Machine-learning estimates, not calculations

{"compound": "I4/mmm WSi2(001) on Cmcm CaPtO3(001)", "method": "estimated r²SCAN+rVV10", "remark": "this method failed a lab check: work of separation", "work of separation [J/m²]": 2.01}